Note: every value here is a machine-learned estimate of the named method's result; none was calculated or measured. Some random noise has been added.

Here the pair binding energy for one Zn atom in place of a host Si atom adjacent to substitutional Y on the Si site in SiGe, ordered as zinc blende (the real alloy is random) (remark: all defects neutral) is given by ML-predicted HSE06 as 0.4 eV.
According to ML-predicted HSE06, the stepwise interstitial binding energy for the H_i defect held at the vacancy-dopant cluster B4V in Si (remark: all defects neutral) equals 2.85 eV.
Density functional theory with ML-predicted HSE06 puts the binding energy (drop in energy from two distant neutral defects to one neutral pair) for interstitial C directly beside Hf substituting for Si in Si3N4 at 0.9 eV.
Result for Cu(111)/baddeleyite-type HfO2(111) with H impurities at 1.2e15 cm⁻² between film and substrate (remark: not checked against measurements), ML-predicted r2SCAN level, relaxed interfacial work of separation: 0.2 J/m2.
Checked the ML-predicted HSE06 interstitial binding energy (relative to the existing neutral cluster and a distant neutral interstitial, positive if bound) for one Cu atom in an interstitial position added to a vacancy with four Sn on neighbouring lattice sites in Ge (Fd-3m) and got about 1.8 eV.
Next is a film of Cu(111) on rock salt-type TiN(110) with Zr at 0.42 monolayer coverage at the interface (remark: not checked against measurements), where ML-predicted r2SCAN puts the relaxed work of separation at about 3.1 J/m².
Next is an interstitial N atom at the interface that SiGe(110) forms with Pd2Si (Fe2P type) (remark: an idealized interface), where ML-predicted r2SCAN puts the interfacial segregation energy (energy at the preferred interface site, taking the semiconductor interior as zero) at -1.1 eV.
Applied to an interface between Pb and Ge(001) containing an extra vanadium atom between lattice sites (remark: an idealized interface), ML-predicted r2SCAN gives the minimum segregation energy (interface minus semiconductor interior, at the most favourable site) as -1.42 eV.
ML-predicted r2SCAN+rVV10 puts the separation energy per unit area (after relaxation, impurity kept on the side that minimizes the energy) for a layer of Bi(0001) on a substrate of anti-rutile-type Ti2N(111) with 3.9e14 atoms/cm² of Cl sandwiched between them (remark: this method has passed no lab check, and failed one on pairs that react) at 0.2 J/m2.
In the ML-predicted r2SCAN description of the Li_i defect at the interface of Si(001) with an overlayer of amorphous Zr0.9Al0.1O1.95 (remark: an idealized interface; a learned potential made the glass), the dopant segregation energy (positive if the dopant prefers the semiconductor interior to every interface site) is -1.67 eV.
With exchange and correlation described by ML-predicted r2SCAN, the segregation energy for a single Zn atom replacing Si at the interface of Si(001) with an overlayer of amorphous Hf0.5Zr0.5O1.45N0.36 (remark: an idealized interface; a learned potential made the glass) is -0.25 eV.
